## Rh(111) on orthorhombic perovskite-structured NaTaO$_{3}$(001)
ML-r²SCAN+rVV10 with HSE06 band edges results
n-type Schottky barrier height: 0.7 eV

## SrY2Zn4 (space group Immm)
ML-r²SCAN results
shear modulus G: 21 GPa

## melt-quenched amorphous Te$_{45}$Se$_{28}$Ta$_{23}$Sn$_{4}$
ML-r²SCAN with HSE06's shift results
remark: a learned potential made the glass; this method failed a lab check
estimated optical band gap E$_{g}$ from the Tauc plot: 1.2 eV

## BaLu$_{2}$O$_{4}$ (space group Pnma), Ba–Lu antisite pair, charge: 0
ML-r²SCAN results
site-exchange energy for two neighboring atoms: 2.7 eV

## ScHfCr3Ge5 (space group R3m)
ML-r²SCAN results
bulk modulus B: 98 GPa

## RuO$_{2}$(110)/ScGe$_{2}$(001) junction
ML-r²SCAN+rVV10 results
remark: this method failed a lab check
work of separation: 2.9 J/m²

## Lu$_{3}$Ta deposited on ZrO$_{2}$, with 7 O/nm² at the interface
ML-r²SCAN results
remark: a learned potential made the glass
work of separation W$_{sep}$ without relaxation: 4.3 J/m²

## MnHf2N4 (space group Fd-3m)
ML-GGA-PBEsol results
bulk modulus B: 217 GPa